# Values estimated by a neural network for materials that may not exist (not calculations)

According to ML-r2SCAN, the V2C/CdZnTe2 (001) contact has an interface energy of 1.53 J/m².

At the ML-r2SCAN level, the VB/ZnS (110) contact shows an interface energy of 2.06 J/m².